Neural-network predictions for real and hypothetical materials (not first-principles results):

We ran ML-HSE on KY2AgS4 (Cmcm) and found that its electronic polarizability αe is 27.0 Å³ per formula unit.
When KH(100) (Fm-3m)/Sr2Nb2O7(010) (Cmc21) is calculated with ML-r2SCAN+rVV10, the closest atomic contact across the interface is 2.52 Å.
We ran ML-r2SCAN+rVV10 on La2PdIr5 (P-3m1) and found that its lowest energy among non-FM spin configurations, referenced to FM is 1 meV per magnetic atom.
When SrRh6Si6 (R3m) is calculated with ML-r²SCAN, the CIE L* is 75.2.